Throughout this document, values are a machine-learned model's estimates of what the named functional would produce, not calculations or measurements. Some random noise has been added.

Applied to the Sn (100)-on-orthorhombic perovskite-type LaGaO₃ (120) interface carrying sulfur impurities at 5.4e14 cm⁻² (remark: not checked against measurements), surrogate DFT-r2SCAN gives the work of separation (relaxed, with the impurity staying on whichever surface gives the lower energy) as 0.67 J/m^2.
The short answer is that the surrogate DFT-HSE06 pairing energy for neutral pair from neutral constituents (> 0 is attractive) for H on Ge's site next to Zr on Si's site in zinc-blende SiGe (F-43m, an ordered alloy) is 2.56 eV.
With exchange and correlation described by surrogate r2SCAN+rVV10, the work of separation after relaxation for Ni (001) in contact with TaN (001) (rock salt type) across an interface containing 4.2e14 sulfur atoms per square centimetre (remark: this method has passed no lab check, and failed one on pairs that react) is about 1.9 J/m^2.
The table lists the surrogate DFT-HSE06 interstitial binding energy (relative to the existing neutral cluster and a distant neutral interstitial, positive if bound) for a dopant-vacancy complex of composition Te4V in Si after capturing the N_i defect as 1.2 eV.
The surrogate DFT-HSE06 prediction for the binding energy E$_b$ (neutral defects, energy cost of separating the pair) of a complex of carbon on the oxygen site and iron on the yttrium site in C-type O$_3$Y$_2$ is 3.26 eV.
For a system consisting of the platinum-vacancy pair (Pt_Ge–V_Si) in zinc-blende SiGe (an ordered alloy), the surrogate DFT-HSE06 pair binding energy (neutral pair from neutral constituents, positive if bound) is about 1.7 eV.
Here the overall binding energy for the vacancy-centred Si2Sn2V cluster in diamond-cubic germanium (remark: all defects neutral) is given by surrogate DFT-HSE06 as about 1.6 eV.
For B on Ce's site next to N on O's site in ceria (CeO2) (Fm-3m), the binding energy E_b (neutral pair from neutral constituents, energy released on pairing) expected from surrogate DFT-HSE06 is 0.3 eV.
The surrogate DFT-r2SCAN segregation energy per atom (most stable interface position minus a position inside the semiconductor) for interstitial palladium at the interface of Si (110) with an overlayer of ZrSi₂ (remark: an idealized interface) is about -2.1 eV.
If surrogate DFT-HSE06 is used for the S_N-Nb_i complex in beta-silicon nitride, the resulting binding energy (positive if they attract) (between neutral defects) is 0.6 eV.
For a system consisting of Au (111) on zircon-type YVO₄ (100) with 12.3 atoms of phosphorus per square nanometre where the two meet (remark: this method failed a lab check: a work of adhesion's change between two substrates), the surrogate r2SCAN+rVV10 relaxed separation work is 0.24 J/m^2.
